ML-DFT-r2SCAN predicts that Ca2MgTi4ZnO12 [C2/c] (at 300 K) has a cutoff frequency for 50% of the phonon heat transport of 68.6 cm-1. ML-r²SCAN+rVV10 predicts that ordered Cd$_{0.8}$Zn$_{0.2}$Se [R3m] (at 300 K) has a cutoff frequency for 50% of the phonon heat transport of 27.9 cm-1.